Estimates for ideal, clean interfaces

{"compound": "P-3m1 Ta2C(0001) on R-3m TlBiS2(0001)", "method": "ML-estimated r²SCAN+rVV10", "remark": "this method failed a lab check: work of separation", "ideal work of separation (W_sep) [J m⁻²]": 0.8}
{"compound": "NiO(100) (Fm-3m)/CdSnAs2(110) (I-42d) junction", "method": "ML-estimated r²SCAN+rVV10", "ideal work of separation (W_sep) [J m⁻²]": 0.7}